Machine-learning estimates, not calculations

C2/m Ni3Sn4(100) on Pca21 HfO2(100) by ML-estimated r2SCAN+rVV10 (remark: this method failed a lab check: work of separation) → work of separation 1.28 J/m2
rhombohedral Al₂O₃(01-12) covered by Rh(111) by ML-estimated r2SCAN+rVV10 (remark: this method failed a lab check: work of separation) → work of separation 1.72 J/m2